Estimated by a model fitted to DFT

Crystal	Functional	Remark	Interfacial work of separation [J/m^2]
Al(100) [Fm-3m]/RbLuS2(10-14) [R-3m]	surrogate r2SCAN+rVV10	this method failed a lab check: work of separation	0.47
Ni3N(0001) [P6322]/Cd(0001) [P63/mmc]	surrogate r2SCAN+rVV10	-	2.69
Cmcm NbB(001) on Pm-3m TmAu(111)	surrogate r2SCAN+rVV10	-	3.1
Y2C(0001) [R-3m]/NbTe4(110) [P4/mcc]	surrogate r2SCAN+rVV10	-	2.27
VB2(10-12) [P6/mmm]/InTe(110) [Fm-3m]	surrogate r2SCAN+rVV10	-	2.13
Ir(001) deposited on α-silicon nitride-type Si3N4(0001)	surrogate r2SCAN+rVV10	this method failed its lab check	2.31
Sn(100) [I41/amd]/Sc5Si3(10-10) [P63/mcm]	surrogate r2SCAN+rVV10	-	2.18
Ni(110) [Fm-3m]/ZnSnSb2(110) [I-42d]	surrogate r2SCAN+rVV10	this method failed a lab check: work of separation	2.9
Ta5Si3(101) [I4/mcm]/CaNb2O6(100) [Pbcn]	surrogate r2SCAN+rVV10	this method failed a lab check: work of separation	1.47
P63/mmc Zn(0001) on C2/c GdNbO4(110)	surrogate r2SCAN+rVV10	this method failed a lab check: work of separation	0.6
Te4O9(0001) [R-3]/WS2(0001) [P63/mmc]	surrogate r2SCAN+rVV10	-	0.26
ZrB12(111) [Fm-3m]/HoTl(111) [Pm-3m]	surrogate r2SCAN+rVV10	-	3.69
Pd3Te2(110) [Cmcm]/Au2O3(100) [Fdd2]	surrogate r2SCAN+rVV10	this method failed a lab check: work of separation	2.17
YSi2(11-20) [P6/mmm]/NaYS2(0001) [R-3m]	surrogate r2SCAN+rVV10	this method failed a lab check: work of separation	0.73
W2B(101) [I4/mcm]/MgPd(100) [Pm-3m]	surrogate r2SCAN+rVV10	-	3.85
P4/mbm Ta3B2(111) on Pnma Sr2Sn(001)	surrogate r2SCAN+rVV10	this method failed a lab check: work of separation	1.81
P4/nmm TmOI(001) on I41/a CaMoO4(001)	surrogate r2SCAN+rVV10	-	0.3
Sr2Nb5O9(001) [P4/mmm]/Cu3TaTe4(100) [P-43m]	surrogate r2SCAN+rVV10	this method failed a lab check: work of separation	1.11
NbSe2(0001) [P63/mmc]/SrCuAs(10-10) [P63/mmc]	surrogate r2SCAN+rVV10	this method failed a lab check: work of separation	0.81
PtIn2(111) [Fm-3m]/Cu2SnS3(010) [Cc]	surrogate r2SCAN+rVV10	this method failed a lab check: work of separation	1.15
Nb(100) [Im-3m]/MoP2(010) [Cmc21]	surrogate r2SCAN+rVV10	-	4.61
SrTiO3(100) [Pm-3m]/BaHCl(001) [P4/nmm]	surrogate r2SCAN+rVV10	-	0.44
P-3m1 Sc2C(01-11) on P6/mmm YGa2(0001)	surrogate r2SCAN+rVV10	-	2.27
Ac(110) [Fm-3m]/LaFeO3(100) [Pnma]	surrogate r2SCAN+rVV10	this method failed a lab check: work of separation	1.69